| formula | symmetry | system | functional | migration energy barrier [eV] |
|---|---|---|---|---|
| hexagonal Lu2ZrC | P63/mmc | Zr vacancy diffusion, path: the easiest | ML-r²SCAN on a learned potential's paths | 1.96 |
| hexagonal cerium monotelluride | P63/mmc | Ce vacancy diffusion, path: the easiest | ML-r²SCAN on a learned potential's paths | 1.55 |
| monoclinic Mo2GaN | P21/c | N vacancy diffusion, path: the easiest | ML-r²SCAN on a learned potential's paths | 2.12 |
| GeMo(PO4)2 | C2/m | Ge migration by the vacancy mechanism, charge: 2, path: the easiest | ML-r²SCAN+U on a learned potential's paths | 1.69 |
| rhombohedral CuRuO3 | R-3 | Cu vacancy diffusion, ion charge: 2, path: the easiest | ML-HSE06 on a learned potential's paths | 0.93 |
| Ni3Ge2 | P-4m2 | Ni migration by the interstitial mechanism, path: the easiest | ML-r²SCAN on a learned potential's paths | 0.62 |
| trigonal silver hexafluorotantalate | P-31c | F vacancy diffusion, ion charge: 1, path: the easiest | ML-r²SCAN on a learned potential's paths | 0.24 |
| rhombohedral RbBaCl3 | R3c | Ba vacancy diffusion, ion charge: 2, path: the easiest | ML-r²SCAN+rVV10 on a learned potential's paths | 0.90 |
| monoclinic MnH2Se2O8 | P21/c | O vacancy diffusion, path: the easiest | ML-r²SCAN on a learned potential's paths | 0.72 |
| rhombohedral Ba4Rh3NbO12 | R-3m | Nb vacancy diffusion, path: the easiest | ML-r²SCAN on a learned potential's paths | 3.04 |
| triclinic Ca2FeWO6 | P1 | W vacancy diffusion, ion charge: 2, path: the easiest | ML-r²SCAN+U on a learned potential's paths | 2.67 |
| orthorhombic Ra2SiO4 | Pnma | Ra vacancy diffusion, ion charge: 2, path: the easiest | ML-r²SCAN on a learned potential's paths | 1.60 |
| hexagonal WGa5 | P6322 | Ga vacancy diffusion, path: the easiest | ML-r²SCAN on a learned potential's paths | 0.45 |
| NdVO4 | I41/amd | Nd migration by the vacancy mechanism, charge: 3, path: the easiest | ML-HSE06 on a learned potential's paths | 2.27 |
| Ag7Cd4AuSi4S16 | I-4 | S migration by the interstitial mechanism, path: the easiest | ML-r²SCAN+rVV10 on a learned potential's paths | 0.53 |
| monoclinic KCuGeS3 | C2/c | Cu vacancy diffusion, ion charge: 3, path: the easiest | ML-HSE06 on a learned potential's paths | 0.87 |